# ML estimates for real and hypothetical materials (not simulated directly)

When La7Cu3 [P63mc] is calculated with ML-DFT (r2SCAN), the mean sound speed is 1.49 km/s.
When Y4Zr4Sn2B2O21 [Pm] is calculated with ML-DFT (r2SCAN), the largest shear thickness coupling k2 is 6.5 %.
We ran ML-r2SCAN + SOC on C7H8Br2 [I-4m2] and found that its valence spin splitting coefficient α is 0.1066 eV Å.
When C14H18Br2N2Pd [P-1] is calculated with ML-DFT (r2SCAN), the r2SCAN gap without the coupling is 2.72 eV.
We ran ML-DFT (r2SCAN) on ErPt6Ga [P4/mmm] and found that its interband ε2 (2 eV) is 27.1.
When SrBe2P2 [P-3m1] (at 300 K) is calculated with ML-DFT (r2SCAN), the median speed (heat carriers) is 3.46 km/s.
When Ag3Ge2 [P43212] is calculated with ML-DFT (r2SCAN), the absorption of a small sphere in water (700 to 1350 nm) is 3.07 μm²/μm³.
We ran ML-r2SCAN+rVV10 on the MoSi2(101)/Na2Te(110) interface and found that its shortest distance across is 2.65 Å.
When Au2NiPt [P42/mmc] is calculated with ML-DFT (r2SCAN), the Young's modulus is 114 GPa.
When La4AgC2 [Cmcm] is calculated with ML-DFT (r2SCAN), the states at the Fermi level is 0.655 per eV per atom.
When InMoO4(O2) [P21/c] is calculated with ML-r2SCAN+rVV10 shifted to the HSE06 gap, the birefringence at 589 nm is 0.083.
We ran ML-DFT (r2SCAN) on Ce2Mn3Cu9P7 [P-6] and found that its interband ε2 (1.25 eV) is 20.3.
We ran ML-DFT (r2SCAN) on BaSr2Pd9 [P2/m] and found that its highest plasma frequency is 3.28 eV.
We ran ML-r2SCAN+rVV10 and r2SCAN on C6H4AgN5 [Imm2] and found that its electron Frohlich coupling is 5.2.
When AlZn3Fe3Pt9W [Pm] is calculated with ML-DFT (r2SCAN), the width of hyperbolic range is 0.000 eV.
We ran ML-r2SCAN+rVV10 and r2SCAN on Sc2TeSe2 [Immm] and found that its total infrared intensity is 3184 km/mol.
We ran ML-DFT (r2SCAN) on a neutral Ag vacancy in Ba3Be3Zn2Si4Ag [P21/m] (Ag-rich) and found that its unrelaxed formation energy is 1.02 eV.
When BaMgPt2Al2 [P-3m1] is calculated with ML-DFT (r2SCAN), the absorption of a small sphere in water (700 to 1350 nm) is 4.70 μm²/μm³.
When the Ag interstitial in IrGeO4 [I41/amd] is calculated with ML-r2SCAN, against HSE06's band edges, the defect's deepest level, from the nearer band edge is 0.51 eV.
When MgV2O2F6 [C2] is calculated with ML-r2SCAN+U, the distance to the next conduction band of its spin is 0.04 eV.
When CdGa2GeSb4 [I-42m] is calculated with ML-hybrid DFT (HSE06), the volume is 30.3 Å³/atom.
When Ba2Ru3O10 [C2/m] is calculated with ML-DFT (r2SCAN), the longitudinal sound speed is 4.99 km/s.
When ThCo3In2 [P6mm] is calculated with ML-DFT (r2SCAN), the elastic constant (C11) is 155 GPa.
When Pr2SnO5 [Pnma] is calculated with ML-DFT (r2SCAN), the electron density of states mass is 0.45 m_e.